Estimated by a model fitted to DFT

monoclinic HfO2, complex of a B_Hf substitution and a W atom occupying a Hf site by surrogate HSE06 -> pair binding energy (B_Hf(+1) + W_Hf(+2) → B_Hf–W_Hf(+3)) 0.25 eV
h-BN, nearest-neighbor pair of a Fe interstitial and a B vacancy by estimated HSE06 -> binding energy (positive if they attract) (v_B(-2) + Fe_i(0) → v_B–Fe_i(-2)) 4.89 eV
Ge, interstitially diffusing K [+1], diamond-cubic by surrogate r2SCAN -> migration energy 1.34 eV
hafnon, HfSiO4, Sc on Si's site next to a vacancy of Hf by ML-estimated HSE06 -> energy gain upon Sc_Si(0) + v_Hf(+1) → Sc_Si–v_Hf(+1) 1.91 eV
diamond cubic Si [Fd-3m], single Al atom replacing Si directly beside a vacancy left by a missing Si atom by surrogate HSE06 -> binding energy evaluated at mid-gap 1.2 eV
Hf0.5Zr0.5O2 in hafnia's polar orthorhombic form, with Hf and Zr in alternate (001) planes, As in interstitial configuration with charge +1 by ML-r2SCAN -> kinetic barrier to long-range diffusion 1.14 eV
Au, Zn_Au bound to a nearest-neighbour Au vacancy, fcc by ML-estimated r2SCAN -> migration barrier 0.59 eV
zinc-blende GaAs, complex of boron substituting for gallium and cadmium in place of one gallium atom by ML-predicted HSE06 -> binding energy (Fermi level at the conduction band's bottom) 0.11 eV